AcCuOS (Pmmn)
functional: ML-DFT-r2SCAN
elastic modulus c33: 116 GPa